{"compound": "Ge1 Pt1 Si2", "space_group": "Cmcm, orthorhombic", "method": "ML-r2SCAN", "13 component of the elastic stiffness tensor in Voigt notation [GPa]": 97}
{"compound": "B1 Cs2 H1 O3", "space_group": "Pnma, orthorhombic", "method": "ML-r2SCAN", "13 component of the elastic stiffness tensor in Voigt notation [GPa]": 21}
{"compound": "As4 Au3 Ca2 Ni1", "space_group": "P-4m2, tetragonal", "method": "ML-r2SCAN", "13 component of the elastic stiffness tensor in Voigt notation [GPa]": 79}
{"compound": "Co24 Fe8 Mg3 Pt1", "space_group": "P321, trigonal", "method": "ML-r2SCAN", "13 component of the elastic stiffness tensor in Voigt notation [GPa]": 102}
{"compound": "Al4 La2 Pd3 Ru1", "space_group": "P-4m2, tetragonal", "method": "ML-r2SCAN", "13 component of the elastic stiffness tensor in Voigt notation [GPa]": 90}
{"compound": "As4 Rh1 Se8", "space_group": "R-3m, rhombohedral", "method": "ML-r2SCAN", "13 component of the elastic stiffness tensor in Voigt notation [GPa]": 25}
{"compound": "As", "space_group": "Amm2, orthorhombic", "method": "ML-r2SCAN+rVV10", "13 component of the elastic stiffness tensor in Voigt notation [GPa]": 12}
{"compound": "Ca2InSbN4", "space_group": "Pmn21", "method": "ML-r2SCAN", "13 component of the elastic stiffness tensor in Voigt notation [GPa]": 73}
{"compound": "Ag3 Ca1 Mg9", "space_group": "C2/m, monoclinic", "method": "ML-r2SCAN", "13 component of the elastic stiffness tensor in Voigt notation [GPa]": 31}
{"compound": "Ca1 Ir2 La4", "space_group": "Ima2, orthorhombic", "method": "ML-r2SCAN", "13 component of the elastic stiffness tensor in Voigt notation [GPa]": 25}
{"compound": "O1 S1 Se4 Sr6", "space_group": "R-3m, rhombohedral", "method": "ML-r2SCAN+rVV10", "13 component of the elastic stiffness tensor in Voigt notation [GPa]": 30}
{"compound": "Al1 Cu3 O6 Sc2", "space_group": "C2/m, monoclinic", "method": "ML-r2SCAN", "13 component of the elastic stiffness tensor in Voigt notation [GPa]": 103}
{"compound": "Ce2 S6 Zr1", "space_group": "C2/m, monoclinic", "method": "ML-r2SCAN+rVV10", "13 component of the elastic stiffness tensor in Voigt notation [GPa]": 25}
{"compound": "In2 La1 Pd1 Pt4 Y3 Zn3", "space_group": "C2, monoclinic", "method": "ML-r2SCAN", "13 component of the elastic stiffness tensor in Voigt notation [GPa]": 83}
{"compound": "Al4 Ge1 Mg1 Rh1 Y1", "space_group": "P4/mmm, tetragonal", "method": "ML-r2SCAN", "13 component of the elastic stiffness tensor in Voigt notation [GPa]": 59}
{"compound": "Cr3 K1 S3 Se2", "space_group": "C2/m, monoclinic", "method": "ML-r2SCAN+rVV10", "13 component of the elastic stiffness tensor in Voigt notation [GPa]": 29}